A fitted model's guesses (not first-principles results)

[ML-r²SCAN] V8NbMo2 (C2/m): unscreened plasma energy (minimum over polarisation directions) = 4.5 eV
[ML-r²SCAN] Li2SrCd2Ge2 (R-3m): unscreened plasma energy (minimum over polarisation directions) = 1.9 eV
[ML-r²SCAN] BaCd2Nb2 (P2_1/m): unscreened plasma energy (minimum over polarisation directions) = 1.7 eV
[ML-r²SCAN] Ga12Fe2Cu2Ir4Rh (P4mm): unscreened plasma energy (minimum over polarisation directions) = 2.1 eV